Throughout this document, values are a machine-learned model's estimates of what the named functional would produce, not calculations or measurements. Some random noise has been added.

If ML-predicted HSE06 is used for P on Sn's site next to interstitial C in rutile SnO2 (P42/mnm), the resulting binding energy (positive if they attract) (between neutral defects) is 3.78 eV.
The E<sub>b</sub> (neutral pair from neutral constituents, positive if bound) for a defect pair of a Mo interstitial defect and a Zn vacancy in zinc(II) oxide (ZnO), according to ML-predicted HSE06, is 7.6 eV.
For a system consisting of Si on O's site next to Si on O's site in bixbyite In2O3 (Ia-3), the ML-predicted HSE06 E_bind for neutral defects (positive if bound) is about 0.6 eV.
System: Te on Se's site next to interstitial Ag in 2H-WSe2 (P63/mmc); functional: ML-predicted HSE06; association energy (neutral defects, positive means attraction): 0.02 eV.
Our ML-predicted HSE06 estimate of the binding energy (positive if they attract) (between neutral defects) for Pt on B's site next to Si on As's site in cubic BAs (F-43m) is about 0.9 eV.
At the ML-predicted HSE06 level, the binding energy (positive if they attract) (between neutral defects) for a complex of Re substituting for Ga and a vanadium interstitial in GaInO$_4$Zn (P2/m, no. 10, alloy in an ordered configuration) is 1.31 eV.
Going by ML-predicted HSE06, the binding energy for the F_Se substitutional defect in the first coordination shell of an added zinc atom on top of the layer in 1L-WSe2 (remark: all defects neutral) should be 2.3 eV.
For interstitial H next to interstitial Ti in α-Al2O3 (R-3c), the association energy (neutral defects, energy released on pairing) at the ML-predicted HSE06 level of theory is 1.4 eV.
The short answer is that the ML-predicted HSE06 pairing energy (neutral pair from neutral constituents, energy cost of separating the pair) for a manganese interstitial complexed with a sodium interstitial in hexagonal lanthanum oxide (P-3m1) is 1.2 eV.
